# Approximate values from a learned model for materials that may not exist (not calculations)

Q: What does ML-r²SCAN give for YAuSe2 (space group Pmn21)?
A: The electronic permittivity by r2SCAN is 8.5.

Q: What does ML-HSE06 + SOC give for the Sn0.0625Ge0.9375–Zn0.375Mg0.625S0.5625Te0.4375 heterointerface, pseudomorphic on GaAs(001) (remark: this method failed a lab check)?
A: The electron barrier from the first layer into the second is 0.48 eV.

Q: What does ML-r2SCAN+rVV10 give for As6 In1 K3 Se12 (space group P-1, no. 2)?
A: The mean lattice thermal conductivity with one isotope of each element at 300 K by the Boltzmann equation in r2SCAN is 0.49 W/(m K).

Q: What does ML-r2SCAN+rVV10 give for Fm-3m MnS(100) on I4/mmm K2HgO2(001) (remark: this method failed a lab check)?
A: The work of separation is 0.37 J/m².

Task: estimate the ML-r²SCAN result for Cs3 H9 Y2 (space group R-3c, no. 167).
Answer: predicted band gap 3.29 eV

Q: What does ML-r²SCAN give for Ba3Sc2Hf2Si16N28 (space group P3m1)?
A: The bulk modulus is 203 GPa.

Task: estimate the ML-r²SCAN result for Pd3 S4 Y1 (space group Pm-3n, no. 223) (remark: without LO-TO splitting).
Answer: highest zone-center phonon 364 cm⁻¹

Q: What does ML-HSE06 + SOC give for the In0.9375Al0.0625As0.375P0.625–InSb heterointerface, pseudomorphic on InAs(110) (remark: this method failed a lab check)?
A: The electron barrier from the first layer into the second is 0.51 eV.